Rough figures, taken from calculations and perturbed at random

When an empty O lattice site paired with P on the Ge sublattice at nearest-neighbour distance in α-quartz GeO2 is calculated with approximate HSE06 (remark: P_Ge–v_O(0) is lower with its parts further apart), the energy of the +1/0 transition above the valence band top is 4.81 eV.
When a carbon atom occupying an oxygen site next to a vacant oxygen site in α-Al2O3 (R-3c) is calculated with approximate HSE06 (remark: C_O–v_O(+5) can rearrange into a lower defect; C_O–v_O(+5) may not be converged; C_O–v_O(+4) may not be converged), the position of the +5/+4 level above the VBM is 1.13 eV.
When one Cu atom in an interstitial position paired with Y at a site normally held by Hf at nearest-neighbour distance in monoclinic HfO2 is calculated with approximate HSE06, the ε(+1/0) − E_V is 2.61 eV.
We ran approximate HSE06 on interstitial H in hexagonal La2O3 and found that its ε(+1/-1) referenced to the valence band edge is 3.64 eV.
We ran approximate HSE06 on O at a N site next to a Si_Al substitution in wurtzite AlN (remark: at or just beyond a band edge in HSE06) and found that its -1/-2 thermodynamic level (from VBM) is 5.91 eV.
We ran approximate HSE06 on Zr at a site normally held by Ga as a nearest neighbour of a vacancy on the Ga sublattice in β-Ga2O3 (remark: Zr_Ga–v_Ga can rearrange into a lower defect) and found that its 0/-2 thermodynamic level (from VBM) is 2.33 eV.
We ran approximate HSE06 on the C_N-P_Si pair in beta-Si3N4 (P63/m) and found that its location of ε(+1/0) above the valence band edge is 0.85 eV.
When Al on Si's site next to a vacancy of Si in 3C-SiC is calculated with approximate HSE06 (remark: Al_Si–v_Si(+1) can rearrange into a lower defect; Al_Si–v_Si(0) can rearrange into a lower defect; Al_Si–v_Si can rearrange into a lower defect), the ε(+1/0) − E_V is 0.33 eV.
We ran approximate HSE06 on Ge at a site normally held by Y in the first coordination shell of the Ge_Y substitutional defect in bixbyite Y2O3 and found that its thermodynamic charge transition level (+2/0) from the valence band is 3.32 eV.
When a H interstitial in α-quartz SiO2 (P3221) is calculated with approximate HSE06, the transition level for +1/-1 relative to the VBM is 4.92 eV.
We ran approximate HSE06 on As in place of one C atom paired with an extra, interstitial C atom in cubic diamond (C) and found that its transition level above valence band (+1/0) is 1.76 eV.
When N at a site normally held by O adjacent to Si at a site normally held by Zr in monoclinic ZrO2 (P21/c) is calculated with approximate HSE06 (remark: N_O–Si_Zr(+5) can rearrange into a lower defect; N_O–Si_Zr(+5) may not be converged; N_O–Si_Zr(+4) has rearranged away from the named sites), the +5/+4 thermodynamic level (from VBM) is 0.17 eV.